{"compound": "tetragonal Ni2 S4 Sn1", "space_group": "P4_122, No. 91", "system": "tin-on-nickel antisite", "method": "ML-DD-RSH-CAM", "remark": "further charges may be stable", "(0/+) defect level above the top of the valence band [eV]": 1.4}
{"compound": "monoclinic Au1 Mg1 O3 Y1", "space_group": "P2_1/m, No. 11", "system": "magnesium-on-gold antisite", "method": "ML-r2SCAN with HSE06 band edges", "remark": "further charges may be stable", "(0/+) defect level above the top of the valence band [eV]": 2.1}
{"compound": "orthorhombic La1 Lu1 S3", "space_group": "Pnma, No. 62", "system": "lanthanum-on-lutetium antisite", "method": "ML-r2SCAN with HSE06 band edges", "remark": "further charges may be stable", "(0/+) defect level above the top of the valence band [eV]": 0.0}
{"compound": "orthorhombic Al4 S7 Sn1", "space_group": "Pmn2_1, No. 31", "system": "sulfur-site chlorine", "method": "ML-r2SCAN+rVV10 with HSE06 band edges", "remark": "further charges may be stable", "(0/+) defect level above the top of the valence band [eV]": 2.9}
{"compound": "BeSiAsP", "space_group": "I212121", "system": "As vacancy", "method": "ML-HSE06", "remark": "further charges may be stable", "(0/+) defect level above the top of the valence band [eV]": 0.9}
{"compound": "Cd6Se5S", "space_group": "C2/m", "system": "F on Se's site", "method": "ML-r2SCAN with HSE06 band edges", "remark": "further charges may be stable", "(0/+) defect level above the top of the valence band [eV]": 0.8}
{"compound": "orthorhombic Br4 Li2 Mg1", "space_group": "Cmmm, No. 65", "system": "magnesium-site copper", "method": "ML-DD-RSH-CAM", "remark": "further charges may be stable", "(0/+) defect level above the top of the valence band [eV]": 1.3}
{"compound": "monoclinic Ge2 N6 Sr5", "space_group": "C2/c, No. 15", "system": "strontium-site lanthanum", "method": "ML-HSE06", "remark": "further charges may be stable", "(0/+) defect level above the top of the valence band [eV]": 2.5}
{"compound": "orthorhombic Gd1 In1 O6 W1", "space_group": "Pna2_1, No. 33", "system": "native oxygen interstitial", "method": "ML-HSE06", "remark": "further charges may be stable", "(0/+) defect level above the top of the valence band [eV]": 1.4}
{"compound": "monoclinic Hf3 N2 O3", "space_group": "Cm, No. 8", "system": "hafnium-site niobium", "method": "ML-HSE06", "remark": "further charges may be stable", "(0/+) defect level above the top of the valence band [eV]": 3.0}
{"compound": "cubic Ga2 O7 Ru1", "space_group": "Pa-3, No. 205", "system": "missing gallium atom", "method": "ML-DD-RSH-CAM", "remark": "further charges may be stable", "(0/+) defect level above the top of the valence band [eV]": 1.8}
{"compound": "YScH2O2", "space_group": "I-42d", "system": "interstitial O", "method": "ML-HSE06", "remark": "further charges may be stable", "(0/+) defect level above the top of the valence band [eV]": 0.6}
{"compound": "tetragonal O4 Sn1 Ti1", "space_group": "I4_1md, No. 109", "system": "tin-site chromium", "method": "ML-HSE06", "remark": "further charges may be stable", "(0/+) defect level above the top of the valence band [eV]": 0.7}
{"compound": "orthorhombic Ba1 Cu3 O4", "space_group": "Cmmm, No. 65", "system": "copper-site magnesium", "method": "ML-HSE06", "remark": "further charges may be stable", "(0/+) defect level above the top of the valence band [eV]": 1.4}
{"compound": "monoclinic Al1 In3 K4 P4", "space_group": "Pm, No. 6", "system": "indium-site zinc", "method": "ML-HSE06", "remark": "further charges may be stable", "(0/+) defect level above the top of the valence band [eV]": 0.2}
{"compound": "SnS2", "space_group": "I41/amd", "system": "Al on S's site", "method": "ML-DD-RSH-CAM", "remark": "further charges may be stable", "(0/+) defect level above the top of the valence band [eV]": 2.1}
{"compound": "β-zinc oxalate", "system": "oxygen-site chlorine", "method": "ML-DD-RSH-CAM", "remark": "further charges may be stable", "(0/+) defect level above the top of the valence band [eV]": 4.8}
{"compound": "ZnGeAs2", "space_group": "I-42d", "system": "As on Ge's site", "method": "ML-r2SCAN+rVV10 with HSE06 band edges", "remark": "further charges may be stable", "(0/+) defect level above the top of the valence band [eV]": 0.8}
{"compound": "trigonal Al2 Mg1 O6 Ti1", "space_group": "P-3m1, No. 164", "system": "oxygen-site carbon", "method": "ML-r2SCAN with HSE06 band edges", "remark": "further charges may be stable", "(0/+) defect level above the top of the valence band [eV]": 2.8}
{"compound": "orthorhombic Mg3 N4 W1", "space_group": "Pmn2_1, No. 31", "system": "magnesium-site yttrium", "method": "ML-HSE06", "remark": "further charges may be stable", "(0/+) defect level above the top of the valence band [eV]": 3.9}
{"compound": "SiAsSe", "space_group": "C2/m", "system": "Br on Se's site", "method": "ML-HSE06", "remark": "further charges may be stable", "(0/+) defect level above the top of the valence band [eV]": 1.0}
{"compound": "rhombohedral Ca9 Mn6 O10", "space_group": "R-3m, No. 166", "system": "hydrogen at an interstitial site", "method": "ML-DD-RSH-CAM", "remark": "further charges may be stable", "(0/+) defect level above the top of the valence band [eV]": 1.5}
{"compound": "MgSn2O5", "space_group": "Cmcm", "system": "In on Mg's site", "method": "ML-HSE06", "remark": "further charges may be stable", "(0/+) defect level above the top of the valence band [eV]": 3.6}
{"compound": "monoclinic F6 Li3 Sc1", "space_group": "P2_1/c, No. 14", "system": "native fluorine interstitial", "method": "ML-r2SCAN with HSE06 band edges", "remark": "further charges may be stable", "(0/+) defect level above the top of the valence band [eV]": 1.3}